Machine-learning estimates, not calculations

With estimated HSE06, we obtain for Ca on Hf's site next to interstitial N in monoclinic HfO2 (P21/c) a complex binding energy (Ca(Hf)[2-] + N(i)[3-] ⇌ (Ca(Hf)-N(i))[5-], > 0 is attractive) of -0.92 eV.

Calculations on the Si-W pair (Si(In)–W(In)) in ZB InP with ML-estimated HSE06 (remark: shallow levels aren't counted) yield a transition level ε(4+/3+) measured from the VBM of 0.04 eV.

With ML-HSE06, we obtain for interstitial Mn next to interstitial Na in diamond cubic Si (Fd-3m) (remark: shallow levels aren't counted) a transition level ε(2+/+) measured from the VBM of 0.65 eV.

Calculations on the Na-Mn pair (Na(Mo)–Mn(i)) in 2H-MoS2 (P6_3/mmc) with ML-estimated HSE06 (remark: shallow levels aren't counted) yield a transition level ε(0/-) measured from the VBM of 0.63 eV.

With ML-estimated HSE06, we obtain for the Ca-F pair (Ca(Si)–F(O)) in zircon (ZrSiO4) a complex binding energy (Ca(Si)[2-] + F(O)[+] ⇌ (Ca(Si)-F(O))[-], > 0 is attractive) of 1.84 eV.

With ML-estimated HSE06, we obtain for N on O's site next to P on O's site in monoclinic ZrO2 (P21/c) (remark: shallow levels aren't counted) a transition level ε(4+/2+) measured from the VBM of 2.47 eV.

Calculations on Ta on Ga's site next to interstitial F in wurtzite GaN (P63mc) with ML-estimated HSE06 (remark: shallow levels aren't counted) yield a transition level ε(+/0) measured from the VBM of 2.86 eV.

With estimated HSE06, we obtain for C on Ti's site next to Ga on Ti's site in tetragonal SrTiO3 (I4/mcm) a complex binding energy (neutral pair from neutral constituents, > 0 is attractive) of 0.39 eV.

With surrogate r²SCAN, we obtain for vacancy-assisted diffusion of substitutional C on P sites in GaP (F-43m) (zinc-blende, q = +2) a migration barrier of 2.38 eV.

With estimated r²SCAN, we obtain for vacancy-assisted diffusion of substitutional Cl on O sites in Y2O3 (Ia-3) (bixbyite, q = +1) a migration barrier of 2.66 eV.

Calculations on a vacancy of Al next to interstitial Co in θ-Al2O3 (C2/m) with ML-HSE06 (remark: shallow levels aren't counted) yield a transition level ε(0/-) measured from the VBM of 2.35 eV.

With ML-estimated HSE06, we obtain for the Re-Sr pair (Re(Ca)–Sr(Ca)) in alpha-CaF2 (remark: shallow levels aren't counted) a transition level ε(3+/2+) measured from the VBM of 2.67 eV.